Crystal	Space group	System	Functional	Remark	Result
non-crystalline 68.2SiO2-11.7Ta2O5-20.1MgO (mol%)	-	-	an ML model of a learned potential	-	mass density ρm 3.5 g/cc
amorphous Si66Y21Ti13 oxide	-	-	ML-DFT (r2SCAN)	a learned potential made the glass	formation energy -3.1 eV atom⁻¹
Nb3Cr8Si	P3m1	-	ML-DFT (r2SCAN)	-	plasma frequency ωp 2.9 eV
In3PtCo2Zr2Sc	Amm2	(111)-oriented surface	ML-DFT (LDA)	-	surface formation energy 1.7 J m⁻²